Predictions of a model fitted to DFT for real and hypothetical materials (not calculations).

[an ML model of the study of a defect (r²SCAN, against HSE06's band edges)] AlSiVO6 (P42nm), interstitial Br (remark: further charges may be stable): energy of formation of the defect with the Fermi energy at the gap centre, in the growth limit that favours it = 7.89 eV
[ML-r²SCAN with HSE06 band edges] Ag16ScGa7Al8S32 (I-4, No. 82), F atom occupying a Sc lattice site, at the chemical potential limit most favorable to the defect (remark: further charges may be stable): midgap formation energy = 1.58 eV
[an ML model of the study of a defect (r²SCAN, against HSE06's band edges, with one trapped carrier's self-interaction removed)] magnesium selenide (MgSe) (Fm-3m, No. 225), Cu atom occupying a Mg lattice site (remark: further charges may be stable): energy of formation of the defect with the Fermi energy at the gap centre, in the growth limit that favours it = 0.59 eV
[ML-r²SCAN with HSE06 band edges] Lu3InO6 (Cmc21), N on O's site, in the growth that favours it most (remark: further charges may be stable): midgap formation energy = 2.95 eV
[ML-r²SCAN with HSE06 band edges] NdSmAl2O6 (R32, No. 155), K atom occupying an O lattice site, at the chemical potential limit most favorable to the defect (remark: further charges may be stable): midgap formation energy = 6.68 eV
[ML-r²SCAN with HSE06 band edges] Ca6SnO8 (Fm-3m), N on O's site, in the growth that favours it most (remark: further charges may be stable): midgap formation energy = 3.42 eV
[ML-r²SCAN+rVV10 with HSE06 band edges] Hf2TiS6 (C2/m), Cl on S's site, in the growth that favours it most (remark: further charges may be stable): midgap formation energy = -0.29 eV
[ML-r²SCAN+rVV10 with HSE06 band edges] Bi2S2Se (C2/c, No. 15), S self-interstitial, at the chemical potential limit most favorable to the defect (remark: further charges may be stable): midgap formation energy = 0.86 eV
[an ML model of the study of a defect (r²SCAN, against HSE06's band edges)] Al2SiTe (I-42d, No. 122), Fe atom occupying an Al lattice site (remark: further charges may be stable): energy of formation of the defect with the Fermi energy at the gap centre, in the growth limit that favours it = 2.86 eV
[ML-r²SCAN with HSE06 band edges] Sr2CdS3 (P-3m1, No. 164), Li atom occupying a Cd lattice site, at the chemical potential limit most favorable to the defect (remark: further charges may be stable): midgap formation energy = -0.15 eV
[an ML model of the study of a defect (r²SCAN, against HSE06's band edges)] Ag3Cu3P2S8 (P1, No. 1), Ta atom occupying an Ag lattice site (remark: further charges may be stable): energy of formation of the defect with the Fermi energy at the gap centre, in the growth limit that favours it = 3.91 eV
[ML-r²SCAN with HSE06 band edges] CsHf2V3O12 (P2_13, No. 198), Cs vacancy, at the chemical potential limit most favorable to the defect (remark: further charges may be stable): midgap formation energy = 1.03 eV